Properties predicted by machine learning for real and hypothetical materials (not calculations):

Calculations on Co$_3$Hf$_2$Sr$_3$O$_{10}$ [R3m] (for T = 300 K) with ML-r²SCAN yield an isotopically pure lattice thermal conductivity of 2.2 W/(m K). Calculations on hexagonal TaSi$_2$(10$\bar{1}$0)/tetragonal BaSe$_3$(100) with ML-r2SCAN+rVV10 (remark: this method failed a lab check) yield a work of separation of 2.0 J/m². With ML-r2SCAN+rVV10 with HSE06 band edges, we obtain for Ni(111) on spinel-structured MgGa$_2$O$_4$(001) an electron barrier of 1.7 eV. With ML-r²SCAN, we obtain for the Mo$_8$MnTa$_3$ (20$\bar{2}$1) surface [P3m1] a surface energy of 3.1 J/m2. Calculations on Sr$_4$Ga$_3$SiSn$_2$Rh [Pmm2] with ML-r²SCAN yield a plasma frequency of 2.8 eV. Calculations on the Bi$_2$Cs$_4$S$_5$ (001) surface [P$\bar{1}$] (from the bulk band edges) with ML-r²SCAN yield an ionization potential of 4.0 eV. With ML-r2SCAN with hybrid band edges, we obtain for amorphous Al1O1.29N0.14 on InGaSb2 (remark: a learned potential made the glass; this method failed a lab check) an electron barrier of 2.9 eV. Calculations on VP on H-terminated diamond(110) with ML-r2SCAN with HSE06 band edges (remark: this method failed a lab check) yield an electron barrier of 4.9 eV. Calculations on the BiPtAu$_2$ (001) surface [Pmma] with ML-r²SCAN yield a surface energy of 0.5 J/m2. Calculations on amorphous Se-W-Te-Ga (30 at.% W, 22 at.% Te and 6 at.% Ga, balance Se) with ML-r2SCAN with HSE06's shift (remark: a learned potential made the glass; this method failed a lab check) yield a predicted Tauc gap of 1.6 eV. With ML-r²SCAN, we obtain for Sn$_3$Ru$_2$Au [Cmcm] a plasma frequency of 3.7 eV. With ML-r²SCAN, we obtain for Ag with La in solid solution (650 K) a free energy of segregation to grain boundaries of -0.9 eV. With ML-HSE06, we obtain for Ti$_2$Hf$_5$N$_8$ [C2/m] a predicted band gap of 0.0 eV. Calculations on amorphous Zr53Hf31Si16 oxide with ML-r2SCAN+rVV10 (remark: a learned potential made the glass) yield a density of 6.2 g/cm³. Calculations on V(110) on Sn-terminated orthorhombic perovskite-structured CaSnO$_3$(010) with ML-r2SCAN+rVV10 with HSE06 band edges yield an electron barrier of 0.5 eV. With ML-r²SCAN, we obtain for a neutral missing oxygen atom in lutetium stannate [Fd$\bar{3}$m] (in the oxygen-rich limit) a formation energy of 4.3 eV. Calculations on Cd2InSbTe2 [P-1] with ML-HSE06, on the structure from r2SCAN+rVV10 yield an electronic permittivity of 9. With ML-r2SCAN+rVV10, we obtain for BL InPS$_3$ (remark: this method failed a lab check) a work of separation of 0.24 J/m². With ML-r²SCAN, we obtain for ZrHf$_3$Na$_4$P$_4$O$_{20}$ [C2/c] (remark: without LO-TO splitting) a highest zone-center phonon of 1157 cm-1. With ML-HSE06, we obtain for the NiCs$_4$P$_2$S$_8$ (112) surface [P$\bar{1}$] (from the bulk band edges) an ionization potential of 5.1 eV. With ML-HSE06, we obtain for Cr$_3$AgLi$_2$S$_6$ [Cc] a predicted band gap of 2.1 eV. With ML-r²SCAN, we obtain for amorphous Fe53B16Co31 (remark: a learned potential made the glass) a formation energy of 0.0 eV/atom. With ML-r²SCAN, we obtain for the Ti$_2$AuRh (110) surface [Fm$\bar{3}$m] a work function of 4.2 eV. With ML-r²SCAN, we obtain for the LiLaC$_2$N$_4$ (20$\bar{1}$) surface [P2$_1$/m] an ionization potential of 5.5 eV. With ML-r²SCAN, we obtain for the SiGe(001)–WP$_2$ interface an interface energy of 1.4 J/m². Calculations on the (120) surface of Li2AgNbS4 [Pmn21] (from the bulk band edges) with ML-HSE06 yield an ionization potential of 6.5 eV. Calculations on barium orthostannate [I4/mmm] with ML-r2SCAN+U yield a predicted band gap of 3.5 eV. With ML-r²SCAN, we obtain for Zn$_3$B$_7$O$_{13}$F [R3c] an electron effective mass of 0.6 m_e. Calculations on amorphous Ta52Nb27Ni21 oxide with ML-r²SCAN (remark: a learned potential made the glass) yield a static dielectric constant of 19. With ML-r2SCAN with HSE06 band edges, we obtain for rhodium replacing niobium in lutetium niobate [I4$_1$/a] (defect formation energy minimized over growth conditions) (remark: further charges may be stable) a formation energy with Fermi level in mid gap of 0.6 eV. Calculations on monolayer GaSe/ZrSiSe with ML-r2SCAN+rVV10 yield a unrelaxed work of separation of 0.3 J/m². With ML-r2SCAN+rVV10 with HSE06 band edges, we obtain for orthorhombic LaAsTe(101) on an orthorhombic Sr$_2$Sn(001) substrate a valence offset (film less substrate) of -0.6 eV.